Every entry in this file is a machine-learned estimate of what the listed functional would return, not a calculated or measured result. Some random noise has been added.

With ML-HSE06, the pair binding energy (neutral defects, isolated defects minus complex) for the H(i)-Ru(i) complex in cuprite Cu2O is 2.3 eV.
For the C$_{49}$-TiSi$_{2}$ (C49)/SiGe(001) interface with an interstitial iron atom (remark: an idealized interface), we find the ML-r2SCAN interfacial segregation energy (energy at the preferred interface site, taking the semiconductor interior as zero) to be about -2.9 eV.
ML-r2SCAN predicts the segregation energy (negative when the best interface site is more stable than a site inside the semiconductor) for a single aluminum atom replacing Si at the Hf$_{5}$Ge$_{3}$/SiGe(110) interface (remark: an idealized interface) to be -0.9 eV.
As for Ru(0001) on NbC(001) with 10.0 fluorine atoms per square nanometre between them (remark: this method has passed no lab check, and failed one on pairs that react), the impurity-modified work of separation with ML-r2SCAN+rVV10 comes out at about 1.4 J m-2.
In the ML-r2SCAN+rVV10 description of B-terminated Ta$_{2}$B(001) covered first with chlorine at a dose of 1.1e15 cm^-2 and then with Cd(0001) (remark: this method has passed no lab check, and failed one on pairs that react), the relaxed separation energy per unit area is 0.7 J m-2.
